Properties predicted by machine learning for real and hypothetical materials

| formula | symmetry | system | method | remark | result |
|---|---|---|---|---|---|
| Nb3Ni6Al2 | Im-3m | - | ML-r²SCAN | - | plasma frequency 2.32 eV |
| Sc8Rh2Pd | C2/m | (31-1) face | ML-r²SCAN | - | work function 3.45 eV |
| a-Sm0.9Ta0.1O1.6 on gallium nitride | - | - | ML-r²SCAN with hybrid band edges | a learned potential made the glass; this method failed a lab check; 4f levels left out | electron barrier 1.40 eV |
| YCr2Fe2SiNi4 | I4/mmm | - | ML-r²SCAN | - | predicted band gap 0.00 eV |
| melt-quenched amorphous Ge24P5Te71 (at.%) | - | - | ML-r²SCAN with HSE06's shift | a learned potential made the glass; this method failed a lab check | predicted Tauc gap 0.55 eV |
| Ca0.5Pb0.5Zr0.25Hf0.75O3/SrSn0.25Zr0.75O3, (001) orientation, at the in-plane lattice constant of La0.5Bi0.5Sc0.5Lu0.5O3 | - | - | an ML model of a dielectric-dependent hybrid + SOC | this method failed a lab check | hole barrier from the first layer into the second 1.53 eV |
| Mo3C2 | C2/m | - | ML-r²SCAN | - | phonon-limited resistivity at 300 K 98 μΩ cm |
| MgSc3Mn3Ru | P-62m | Ru–Mg antisite pair, charge: 0 | ML-r²SCAN | - | energy to exchange two nearby atoms 1.02 eV |
| ZnCdTe2 | Pmc2_1 | Cd–Zn antisite pair, charge: 0 | ML-r²SCAN+rVV10 | - | energy to exchange two nearby atoms -0.03 eV |
| Ni2In3 on GaAs(001) | - | - | ML-r²SCAN | - | interface energy 0.91 J/m² |
| Ni4Nb2O9 | P-3c1 | - | ML-r²SCAN | - | shear modulus 72 GPa |
| β-Ga2O3(100)/Mo3Ga interface | - | - | ML-r²SCAN with HSE06 band edges | this method failed a lab check | electron barrier 0.44 eV |